Estimates, from a fitted model

Columns: ML-estimated band gap [eV]; ML-estimated high-frequency relative permittivity; ML-estimated Debye temperature [K]
LiCrO1.92Bi0.08: 2.66, 4.7, 596
KInP1.9V0.1O7: 3.65, 2.6, 412
AgBaLaSe3: 2.27, 6.5, 205
Er3.84Tb0.16P6O21: 7.75, 2.7, 445
AgBaO2SSm: 2.78, 5.2, 289
Br3Cl3Cs2Sn: 3.52, 3.0, 121
Cs0.06K1.94ReH9: 5.68, 2.8, 252
In2MnS6Tl2: 1.88, 6.6, 183
CaP0.9Ti0.1Se3: 1.98, 6.3, 211
Ag2HgO4Si: 2.15, 4.1, 199
CuGaS0.4Se1.6: 1.84, 7.4, 276
Bi3IIn2Te7: 0.63, 18, 147
TlBr0.85B0.15: 2.11, 5.9, 94.1
Al2GeLi2S6: 3.83, 4.4, 345
Br6Cl3Fe2Rb3: 1.78, 3.9, 147
Bi2Cl8Hg3Se2: 3.09, 5.0, 134